Machine-learning estimates, not calculations

formula; space group; case; functional; result
HfO₂; Pca2₁; Sn-W pair (Sn_Hf–W_Hf); surrogate HSE06; pair binding energy for Sn_Hf′′ + W_Hf′′′ ⇌ (Sn_Hf–W_Hf)′′′′′ (positive if bound) -0.49 eV
4H-SiC; P6₃mc; Cl-Te pair (Cl_C–Te_Si); estimated HSE06; pair binding energy for neutral pair from neutral constituents (positive if bound) 1.66 eV
wurtzite GaN; P63mc; Li on Ga's site next to Y on Ga's site; surrogate HSE06; pair binding energy for neutral pair from neutral constituents (positive if bound) 0.35 eV
2H-WSe2; P63/mmc; Ga on W's site next to Sr on W's site; ML-HSE06; pair binding energy for Ga_W× + Sr_W× ⇌ (Ga_W–Sr_W)× (positive if bound) 1.35 eV
α-quartz GeO2; P3121; Sc on Ge's site next to interstitial Cl; estimated HSE06; pair binding energy for neutral pair from neutral constituents (positive if bound) 3.45 eV
h-BN; P63/mmc; Cl on N's site next to Cu on B's site; ML-HSE06; pair binding energy for Cl_N• + Cu_B′′ ⇌ (Cl_N–Cu_B)′ (positive if bound) 3.91 eV
beta-Si₃N₄; -; Be-Hf pair (Be_Si–Hf_Si); ML-predicted HSE06; pair binding energy for Be_Si′′ + Hf_Si× ⇌ (Be_Si–Hf_Si)′′ (positive if bound) 0.36 eV
Si2N2O; Cmc21; Cl on N's site next to O on N's site; surrogate HSE06; pair binding energy for Cl_N′′ + O_N′ ⇌ (Cl_N–O_N)′′′ (positive if bound) 0.23 eV
α-Al₂O₃; -; Zr-Na pair (Zr_Al–Naᵢ); ML-HSE06; pair binding energy for n-type limit, E_F = E_c (positive if bound) 1.48 eV
InGaZnO₄; P2/m; vacancy-In pair (V_Ga–Inᵢ), chemically ordered alloy; ML-estimated HSE06; pair binding energy for V_Ga× + Inᵢ••• ⇌ (V_Ga–Inᵢ)••• (positive if bound) 2.32 eV
wurtzite ZnO; P63mc; Ca on Zn's site next to N on O's site; ML-predicted HSE06; pair binding energy for E_F = E_v + E_g/2 (positive if bound) 0.08 eV
monoclinic Ga₂O₃; -; Sc-Na pair (Sc_Ga–Naᵢ); surrogate HSE06; pair binding energy for Sc_Ga× + Naᵢ• ⇌ (Sc_Ga–Naᵢ)• (positive if bound) 0.07 eV
diamond cubic Si; Fd3̄m; Pt-Fe pair (Pt_Si–Feᵢ); estimated HSE06; pair binding energy for neutral pair from neutral constituents (positive if bound) 0.99 eV